Machine-learning estimates (not calculations)

ML-r²SCAN+rVV10 gives B1 NaI(110) with a cubic Ca(111) overlayer (remark: this method failed a lab check) a work of separation of 0.42 J/m². ML-r²SCAN+rVV10 predicts that amorphous Ge17Si45S38 (remark: a learned potential made the glass) has a Young's modulus of 50.7 GPa. ML-DFT (r2SCAN) gives Sr3InGa (Cmcm) an estimated band gap of 0.00 eV. ML-r²SCAN+rVV10 predicts that cubic MgAl2O4(111) with a cubic ScPdSb(110) overlayer (remark: this method failed a lab check) has a work of separation of 2.31 J/m².